Machine-learning estimates.

ML-DFT-r2SCAN predicts that Ba5La2Al3Ir3O22 (space group P321) has an intraband plasma frequency of 0.41 eV. ML-DFT-r2SCAN predicts that BiAg2Pd2 (space group C2221) has an intraband plasma frequency of 4.49 eV. ML-DFT-r2SCAN predicts that Y3Ga3Ag6Sn4Ge2 (space group P312) has an intraband plasma frequency of 3.22 eV. ML-DFT-r2SCAN gives Ag8GaZn7Ca32 (space group P4/mmm) an intraband plasma frequency of 2.36 eV. ML-DFT-r2SCAN predicts that Ru2Rh2Ti (space group Cmcm) has an intraband plasma frequency of 4.61 eV. ML-DFT-r2SCAN predicts that Au4IrGa2MnSc (space group P4mm) has an intraband plasma frequency of 4.85 eV. ML-DFT-r2SCAN gives Ti8Mg3Sr3 (space group Immm) an intraband plasma frequency of 1.71 eV. ML-r2SCAN+rVV10 gives Ni2BiTe3 (space group C2/m) an intraband plasma frequency of 3.31 eV. ML-DFT-r2SCAN gives Ir3Ni3Ga2 (space group Pmmm) an intraband plasma frequency of 4.11 eV. ML-DFT-r2SCAN gives Ga9Pd2Ca3 (space group P6/mmm) an intraband plasma frequency of 3.81 eV. an ML model of the bands' velocities (r2SCAN, with PBEsol's spin-orbit correction) predicts that ScPd5Cu2 (space group Pbam) has a r2SCAN plasma frequency of 3.94 eV. ML-DFT-r2SCAN gives V2MoPt (space group P4/mmm) an intraband plasma frequency of 4.29 eV. ML-r2SCAN, from the Fermi surface predicts that Y11S14 (space group Cm) has an average Drude plasma frequency of 2.53 eV. ML-DFT-r2SCAN gives Ni2Ga3In3Al4Te6 (space group Imm2) an intraband plasma frequency of 1.93 eV. ML-r2SCAN+rVV10 gives Pt2Te3S (space group P-3m1) an intraband plasma frequency of 1.98 eV. ML-DFT-r2SCAN gives IrZnSb3 (space group I4mm) an intraband plasma frequency of 2.98 eV.